Surrogate-model predictions

At the surrogate HSE06 level, a nearest-neighbor pair of a Ti atom occupying a Hf site and a Li atom occupying a Hf site in monoclinic HfO2 (space group P21/c) shows a binding energy of the complex formed via Li_Hf(0) + Ti_Hf(0) → Li_Hf–Ti_Hf(0) of 0.33 eV.